Task: estimate the ML-r2SCAN result for Sr12Hf6Zr5TiSe36 (P4/mmm, #123).
Answer: bulk elastic modulus 55 GPa

Task: estimate the ML-r2SCAN+rVV10 with HSE06 band edges result for LaRhO3(100) with a SrS(100) overlayer.
Answer: valence band step from LaRhO3 to SrS -0.40 eV

Q: What does ML-r2SCAN+rVV10 give for amorphous Al76Si12B7Y5 oxide (remark: a learned potential made the glass)?
A: The formation energy per atom is -3.17 eV atom⁻¹.

Q: What does ML-r2SCAN give for a crystalline Cu gate electrode on amorphous ZrO2, with 2 O/nm² at the interface (remark: a learned potential made the glass)?
A: The ideal work of separation with unrelaxed surfaces is 1.86 J m⁻².

Q: What does ML-r2SCAN+U give for NiVSbO6 (P-31c, #163)?
A: The predicted energy gap is 1.67 eV.

Task: estimate the ML-r2SCAN+rVV10 with HSE06 band edges result for ML α-In2Se3 (octahedral In down)/Rh(111) (remark: this method failed a lab check).
Answer: ΦBn -0.31 eV

Q: What does ML-r2SCAN+rVV10 give for a film of Ba2BiSbO6(11-20) on CuGaSe2(110) (remark: this method failed a lab check)?
A: The work of separation (WoS) is 0.89 J m⁻².

Q: What does ML-r2SCAN give for Ni3Al2S6 (R3, #146)?
A: The mh* is 2.43 m₀.